# Surrogate-model predictions for materials that may not exist

crystal; space group; case; functional; remark; result
amorphous Sn–In–W–O (15.9 at.% Sn, 11.3 at.% In, 6 at.% W and 66.8 at.% O); -; -; ML-r2SCAN with HSE06's shift; "a learned potential made the glass; this method failed a lab check"; predicted Tauc gap 3.19 eV
Cs3Tl2Cd3Br11; Pccn; (010) surface; ML-r2SCAN+rVV10; -; ionization potential 6.34 eV